## amorphous Fe64Ti22Ta14 oxide
ML-r2SCAN+rVV10 results
remark: a learned potential made the glass
ρ: 5.51 g cm⁻³